Estimated by a model fitted to DFT

the orthorhombic TcP₃(100)/6H SiC(10-10) interface was studied in ML-predicted r²SCAN+rVV10, where its ideal work of separation (W_sep) equals 3.83 J/m2.
the CoAl(110)/SrMoO₄(001) interface was studied in ML-predicted r²SCAN+rVV10 (remark: this method failed a lab check: a work of adhesion's change between two substrates), where its separation work equals 0.76 J/m2.
Within ML-predicted r²SCAN+rVV10, P-3m1 Ti2O(0001) on P-3c1 Mg4Nb2O9(0001) (remark: this method failed a lab check: work of separation) is found to have an ideal work of separation (W_sep) of 3.08 J/m2.
Within ML-predicted r²SCAN+rVV10, Rh(001) on TaN(001) (rock salt structure) (remark: this method has passed no lab check, and failed one on pairs that react) is found to have a separation work of 4.42 J/m2.
Fm-3m Cu(111) on F-43m InP(111)A was studied in ML-predicted r²SCAN+rVV10 (remark: this method failed a lab check: work of separation), where its ideal work of separation (W_sep) equals 1.5 J/m2.
Within ML-predicted r²SCAN+rVV10, the orthorhombic Ta₃S₂(010)/orthorhombic perovskite NaMgF₃(001) interface (remark: this method failed a lab check: work of separation) is found to have an ideal work of separation (W_sep) of 0.35 J/m2.
the tetragonal HfO₂(101)/cubic BN(110) interface was studied in ML-predicted r²SCAN+rVV10, where its ideal work of separation (W_sep) equals 1.47 J/m2.
Within ML-predicted r²SCAN+rVV10, Cmcm TaB(010) on Fm-3m Th(110) is found to have an ideal work of separation (W_sep) of 3.75 J/m2.
Within ML-predicted r²SCAN+rVV10, I41md NbAs(101) on Pm-3m SrMg(110) is found to have an ideal work of separation (W_sep) of 2.21 J/m2.
Within ML-predicted r²SCAN+rVV10, the orthorhombic Ta₅B₆(010)/marcasite-type NiSb₂(010) interface is found to have an ideal work of separation (W_sep) of 1.86 J/m2.
Within ML-predicted r²SCAN+rVV10, the Au(001)/La-terminated La₂SiO₅(010) interface (remark: this method failed a lab check: a work of adhesion's change between two substrates) is found to have a separation work of 0.82 J/m2.
Within ML-predicted r²SCAN+rVV10, the cubic C(100)/perovskite KTaO₃(100) interface is found to have an ideal work of separation (W_sep) of 0.99 J/m2.
Within ML-predicted r²SCAN+rVV10, the WC-type ZrTe(10-11)/tetragonal TeO₂(110) interface (remark: this method failed a lab check: work of separation) is found to have an ideal work of separation (W_sep) of 2.61 J/m2.
the antiperovskite Ti₃InN(100)/bcc Na(110) interface was studied in ML-predicted r²SCAN+rVV10, where its ideal work of separation (W_sep) equals 0.97 J/m2.
the trigonal GeO₂(10-10)/tetragonal Sr₄As₂O(101) interface was studied in ML-predicted r²SCAN+rVV10, where its ideal work of separation (W_sep) equals 2.24 J/m2.
the cubic SrTl(100)/hexagonal PbI₂(0001) [4H polytype] interface was studied in ML-predicted r²SCAN+rVV10 (remark: this method failed a lab check: work of separation), where its ideal work of separation (W_sep) equals 1.19 J/m2.
Pm-3m HfRu(100) on P-3m1 ZrSe2(0001) was studied in ML-predicted r²SCAN+rVV10 (remark: this method failed a lab check: work of separation), where its ideal work of separation (W_sep) equals 2.26 J/m2.
Within ML-predicted r²SCAN+rVV10, the hcp Os(0001)/orthorhombic MgTe₂O₅(001) interface (remark: this method failed a lab check: work of separation) is found to have an ideal work of separation (W_sep) of 1.01 J/m2.
Within ML-predicted r²SCAN+rVV10, the monoclinic MoO₂(010)/trigonal Ge₂As₂Te₅(0001) interface (remark: this method failed a lab check: work of separation) is found to have an ideal work of separation (W_sep) of 0.31 J/m2.
the Ta(110)/4H-structured SiC(11−20) interface was studied in ML-predicted r²SCAN+rVV10 (remark: this method failed its lab check), where its separation work equals 4.25 J/m2.
Fdd2 PtF4(110) on Fdd2 PdF4(110) was studied in ML-predicted r²SCAN+rVV10, where its ideal work of separation (W_sep) equals 1.61 J/m2.
Within ML-predicted r²SCAN+rVV10, the La(001)/KBr(001) interface (remark: this method failed a lab check: a work of adhesion's change between two substrates) is found to have a separation work of 0.37 J/m2.
Within ML-predicted r²SCAN+rVV10, the cubic ZnSe(111)A/InSe(0001) [P6₃/mmc] interface is found to have an ideal work of separation (W_sep) of 0.33 J/m2.
the hexagonal Mg(0001)/hexagonal SrTa₄O₁₁(10-12) interface was studied in ML-predicted r²SCAN+rVV10 (remark: this method failed a lab check: work of separation), where its ideal work of separation (W_sep) equals 1.41 J/m2.